| Compound | Symmetry | Functional | Cohesive energy [eV/atom] |
|---|---|---|---|
| BaNi3O5 | P21/m | ML-r²SCAN | 4.9 |
| Au2In3Mg | P-4m2 | ML-r²SCAN | 3.0 |
| TaAuMnS₄ | Imma, orthorhombic | ML-r2SCAN+rVV10 | 4.8 |
| Ga₂ZrSc₃ | P4̄m2, tetragonal | ML-r²SCAN | 4.4 |
| Sn₂Ni₃Co₃Ga₃Al₃ | Pm, monoclinic | ML-r²SCAN | 4.1 |
| Hf₄K₂O₉ | P3̄c1, trigonal | ML-r2SCAN+rVV10 | 7.0 |
| AlBiSrS₄ | P2₁/m, monoclinic | ML-r2SCAN+rVV10 | 4.3 |
| Zn₅PtPd₄ | P4/mmm, tetragonal | ML-r²SCAN | 3.5 |
| C₂H₈ICuO | P1̄, triclinic | ML-r2SCAN+rVV10 | 3.6 |
| Li₁₅H₁₂S₂O₃ | P2₁, monoclinic | ML-r2SCAN+rVV10 | 3.0 |
| LiNbO₉Se₂ | Pnma, orthorhombic | ML-r²SCAN | 4.4 |
| VBa₂N₃ | C2/c, monoclinic | ML-r²SCAN | 5.1 |
| Na3GdF6 | P21/c | ML-r²SCAN | 4.7 |
| PtBa₄ | Pm3̄m, cubic | ML-r²SCAN | 3.1 |
| KEuVO4 | Cmcm | ML-r²SCAN | 5.6 |
| AlNi₂IrCa₄ | R3̄m, rhombohedral | ML-r²SCAN | 3.8 |
| PuSn₆H₂Ru₁₅N₂₄ | I4/mmm, tetragonal | ML-r²SCAN | 4.9 |
| ZnBO₂F | Cmc2₁, orthorhombic | ML-r²SCAN | 5.2 |
| BaGeAs | Cm, monoclinic | ML-r2SCAN+rVV10 | 3.9 |
| Sr3BP3 | P63/m | ML-r²SCAN | 4.1 |
| Ir₂MgNb | Amm2, orthorhombic | ML-r²SCAN | 6.2 |
| RhBi | P2/m | ML-r2SCAN+rVV10 | 4.3 |
| ReAg₂Br₆ | P3̄1c, trigonal | ML-r2SCAN+rVV10 | 3.0 |
| AlTl₂NaBr₄ | P2/m, monoclinic | ML-r2SCAN+rVV10 | 2.9 |